## Ti2Pd/AlSb(110) contact
ML-r2SCAN with HSE06 band edges results
remark: this method failed a lab check
electron barrier: 0.81 eV

## amorphous Ga4S86Se10
ML-r2SCAN with HSE06's shift results
remark: a learned potential made the glass; this method failed a lab check
predicted Tauc gap: 2.19 eV

## 1L-BiOCl/Ti3C2Cl2 interface
ML-r2SCAN+rVV10 results
unrelaxed work of separation: 0.21 J/m²

## tetragonal Nb14IrO24 (space group P42/nmc)
ML-r2SCAN meta-GGA results
shear modulus: 94 GPa

## Ba2Ag3AlSn4 (space group P-4m2)
ML-r2SCAN meta-GGA results
energy of formation: -0.43 eV per atom

## C6H11Br2S4P (space group C2221)
ML-HSE06 hybrid DFT results
predicted band gap: 3.95 eV

## CdGa4SbP3Se (space group P-1), Li on Cd's site
ML-r2SCAN with HSE06 band edges results
remark: further charges may be stable
transition level above valence band (0/-1): 0.08 eV

## tetragonal AlInP2(112) [zincblende (110)]/hexagonal Ba4Ta2O9(0001) stack
ML-r2SCAN+rVV10 results
remark: this method failed a lab check
work of separation: 0.63 J/m²

## MnAg7 (space group Fm-3m), (111) surface
ML-r2SCAN+rVV10 results
work function: 4.47 eV

## amorphous As32Ga11Se57
ML-r2SCAN+D3 results
remark: a learned potential made the glass
formation energy: -0.16 eV/atom

## orthorhombic Ir2Se3 (space group Pbcn), Ir and Se on each other's sites, charge: 0
ML-r2SCAN meta-GGA results
energy to exchange two nearby atoms: 4.44 eV

## Al0.1875Ga0.8125As/In0.25Ga0.75As heterojunction, (110) orientation, at the in-plane lattice constant of Ge
ML-HSE06 with spin–orbit coupling results
remark: this method failed a lab check
electron barrier from the first layer into the second: -0.33 eV